Surrogate-model predictions

compound & symmetry & system & functional & remark & result \\
\hline
m-HfO$_2$ & - & $\mathrm{Hf_{i}}$–$\mathrm{Se_{O}}$ & estimated HSE & shallow levels aren't counted & trap level E$_t$ − E$_v$ (8+/6+) 0.39 eV \\
HfZrO4 & Pc & N on O's site next to a vacancy of Zr, an ordered alloy & surrogate HSE & shallow levels aren't counted & trap level E$_t$ − E$_v$ (-/3-) 2.99 eV \\